Machine-learning estimates, not calculations

formula & case & functional & remark & (+2/+1) CTL above the VBM [eV] \\
\hline
AlN & Mn$_\text{i}$–Zn$_\text{Al}$ center & ML-predicted HSE & shallow levels aren't counted & 1.2 \\